Properties predicted by machine learning (not calculations).

amorphous tin-silicon-tellurium-selenium (44 at.% Sn, 24 at.% Si, 22 at.% Te and 10 at.% Se) / ML-r²SCAN with HSE06's shift (remark: a learned potential made the glass; this method failed a lab check) / predicted optical band gap (Tauc) 0.36 eV
amorphous Ge24Si7Se37S32 / ML-r²SCAN with HSE06's shift (remark: a learned potential made the glass; this method failed a lab check) / predicted optical band gap (Tauc) 1.85 eV
a-Ge32.5Ba2.6Al1.1B1.1O45.7N16.9 / ML-r²SCAN with HSE06's shift (remark: a learned potential made the glass; this method failed a lab check) / predicted optical band gap (Tauc) 3.70 eV
amorphous B38Si27Al18Zr17 oxynitride with 5% N / ML-r²SCAN with HSE06's shift (remark: a learned potential made the glass; this method failed a lab check) / predicted optical band gap (Tauc) 5.40 eV
amorphous Sn28S51Te15Se6 / ML-r²SCAN with HSE06's shift (remark: a learned potential made the glass; this method failed a lab check) / predicted optical band gap (Tauc) 0.96 eV
a-Ca16Al14.4Zr10.7O58.9 / ML-r²SCAN with HSE06's shift (remark: a learned potential made the glass; this method failed a lab check) / predicted optical band gap (Tauc) 5.49 eV
a-Bi12.4Hf12Si11O64.6 / ML-r²SCAN with HSE06's shift (remark: a learned potential made the glass; this method failed a lab check) / predicted optical band gap (Tauc) 4.12 eV
amorphous hafnium-antimony-tellurium-sulfur (42 at.% Hf, 7 at.% Sb, 21 at.% Te and 30 at.% S) / ML-r²SCAN with HSE06's shift (remark: a learned potential made the glass; this method failed a lab check) / predicted optical band gap (Tauc) 2.00 eV
amorphous Bi63Ti37 oxide / ML-r²SCAN with HSE06's shift (remark: a learned potential made the glass; this method failed a lab check) / predicted optical band gap (Tauc) 3.51 eV
a-Al25.2Si16.8O30.7N27.2 / ML-r²SCAN with HSE06's shift (remark: a learned potential made the glass; this method failed a lab check) / predicted optical band gap (Tauc) 4.90 eV
a-Zr16.8Ba11.9Ti8.6O62.7 / ML-r²SCAN with HSE06's shift (remark: a learned potential made the glass; this method failed a lab check) / predicted optical band gap (Tauc) 4.73 eV
a-Al24.1Ti5.7W5.7O64.5 / ML-r²SCAN with HSE06's shift (remark: a learned potential made the glass; this method failed a lab check) / predicted optical band gap (Tauc) 4.21 eV
amorphous aluminum-silicon-antimony-tellurium (32 at.% Al, 11 at.% Si, 15 at.% Sb and 42 at.% Te) / ML-r²SCAN with HSE06's shift (remark: a learned potential made the glass; this method failed a lab check) / predicted optical band gap (Tauc) 1.10 eV
a-Si28.6Y11.1O33.2N27.1 / ML-r²SCAN with HSE06's shift (remark: a learned potential made the glass; this method failed a lab check) / predicted optical band gap (Tauc) 4.71 eV
a-Sn16.8Al10.6In9.2O63.4 / ML-r²SCAN with HSE06's shift (remark: a learned potential made the glass; this method failed a lab check) / predicted optical band gap (Tauc) 2.67 eV
amorphous Ge79Se21 / ML-r²SCAN with HSE06's shift (remark: a learned potential made the glass; this method failed a lab check) / predicted optical band gap (Tauc) 0.45 eV